## Gd₅Rh₅S₉O₆ (R32)
ML-r²SCAN results
average linear thermal expansion coefficient at 300 K: 8 ppm/°C

## Mg₃ZnMo₄O₁₆ (I4̄)
ML-r²SCAN results
average linear thermal expansion coefficient at 300 K: 11 ppm/°C

## La35Al2N43 (P2/c)
ML-r2SCAN, quasi-harmonic to first order results
average linear CTE at 300 K (r2SCAN): 9 ppm/°C

## Ge₁₀Mo₃Ir₂ (P6₂22)
ML-r²SCAN results
average linear thermal expansion coefficient at 300 K: 9 ppm/°C

## Zn₈SO₇ (P6̄m2)
ML-r2SCAN+rVV10 results
average linear thermal expansion coefficient at 300 K: 4 ppm/°C

## Pr2Mn8SiWO2 (P-6m2)
ML-r2SCAN, quasi-harmonic to first order results
average linear CTE at 300 K (r2SCAN): 12 ppm/°C

## Ba3ZnAl4O10 (Pca21)
ML-r2SCAN, quasi-harmonic to first order results
average linear CTE at 300 K (r2SCAN): 8 ppm/°C

## KUO₃ (Pm3̄m)
ML-r2SCAN+U+rVV10 results
average linear thermal expansion coefficient at 300 K: 9 ppm/°C

## KC₆ (P6/mmm)
ML-r2SCAN+rVV10, quasi-harmonic to first order results
average linear CTE at 300 K (r2SCAN): 16 ppm/°C

## Bi₄S₃ (R3̄m)
ML-r2SCAN+rVV10, quasi-harmonic to first order results
average linear CTE at 300 K (r2SCAN): 15 ppm/°C

## Bi2InTe (P63/mmc)
ML-r2SCAN+rVV10, quasi-harmonic to first order results
average linear CTE at 300 K (r2SCAN): 17 ppm/°C

## Ca₁₆Se₇ (I4̄)
ML-r2SCAN, quasi-harmonic to first order results
average linear CTE at 300 K (r2SCAN): 18 ppm/°C

## Fe4Co4C (I4/mmm)
ML-r2SCAN, quasi-harmonic to first order results
average linear CTE at 300 K (r2SCAN): 10 ppm/°C

## Hf₂Sc₄TeP₃ (Cccm)
ML-r2SCAN, quasi-harmonic to first order results
average linear CTE at 300 K (r2SCAN): 10 ppm/°C

## AgIn(CO₃)₂ (P6₃/m)
ML-r²SCAN results
average linear thermal expansion coefficient at 300 K: 10 ppm/°C

## BeZrN2 (I41/amd)
ML-r2SCAN, quasi-harmonic to first order results
average linear CTE at 300 K (r2SCAN): 10 ppm/°C